Surrogate-model predictions

Formula, Space group, System, Theory, Remark, Result
4H-SiC, -, substitutional S on the C sublattice paired with Sb on the Si site, ML-predicted HSE06, shallow levels aren't counted, (+2/+1) level measured from the valence band maximum 1.71 eV
α-quartz SiO2, P3221, O vacancy and an extra H atom between lattice sites on neighbouring sites, ML-estimated HSE06, shallow levels aren't counted, ε(+3/+1) − E_V 1.3 eV
HfO2, Pca21, complex of a carbon atom occupying an oxygen site and a phosphorus atom occupying a hafnium site, ML-HSE06, shallow levels aren't counted, energy of the +5/+3 transition above the valence band top 2.6 eV
"Hf0.5Zr0.5O2 in hafnia's polar orthorhombic form, with Hf and Zr in alternate (001) planes", -, Al_Hf substitutional defect with the N interstitial as its nearest neighbour, ML-estimated HSE06, shallow levels aren't counted, +2/+1 thermodynamic level (from VBM) 1.71 eV